Output of a DFT surrogate for possibly hypothetical materials

ML-r²SCAN+SOC gives NaLaCr<sub>2</sub>Si<sub>2</sub>O<sub>12</sub> (space group #119) a spin splitting of the conduction band of 0.0 meV.
ML-r²SCAN+SOC gives C14H24N6Tl2 (space group P-1) a spin splitting of the conduction band of 0.0 meV.